Machine-learning estimates, not calculations

P6/mmm BaAg5(0001) on Fm-3m SrCl2(111) | ML-predicted r2SCAN+rVV10 (remark: this method failed a lab check: work of separation) | work of separation 0.34 J/m²
orthorhombic Ir$_2$Si (010) on tetragonal CoPt (001) | ML-predicted r2SCAN+rVV10 | work of separation 5.37 J/m²